Surrogate-model predictions

| Formula | Functional | Work of separation [J/m^2] |
|---|---|---|
| film of TaN(10-11) [P-6m2] on L21 Co2FeAl(100) | surrogate r2SCAN+rVV10 | 4.28 |
| film of tetragonal Zr9S2(001) on B2 TiRe(100) | surrogate r2SCAN+rVV10 | 5.78 |